Table 1. Selected properties of Na6S4Zn. ML-estimated band gap: 3.43 eV